Surrogate-model predictions

{"formula": "hexagonal BN", "case": "Ga-on-B substitution neighboring a B vacancy (Ga_{B}–V_{B})", "xc": "ML-HSE06", "remark": "shallow levels aren't counted", "(1+/0) thermodynamic transition level above the valence band edge [eV]": 0.1}